tetragonal Co2LaSb2 [P4/nmm], (110) surface plane by ML-r²SCAN => work function 3.85 eV
orthorhombic CrZr [Pnma], (001) surface plane by ML-r²SCAN => work function 3.59 eV